Surrogate-model predictions

[estimated r2SCAN] SiC, Ba on C moving with a neighbouring V_C with charge 0, 3C: hopping barrier for long-range diffusion = 5.41 eV
[ML-r2SCAN] ZrO2 in P21/c, Zn_i in the +2 charge state, monoclinic: migration barrier = 2.14 eV